Approximate values from a learned model (not first-principles results)

- amorphous Sb33Ge8Se41Te18: ML-r²SCAN (remark: a learned potential made the glass) static relative permittivity 28.0
- amorphous 26.6B<sub>2</sub>O<sub>3</sub>–38TiO<sub>2</sub>–35.4GeO<sub>2</sub> (mol%): ML-r²SCAN (remark: a learned potential made the glass) static relative permittivity 7.9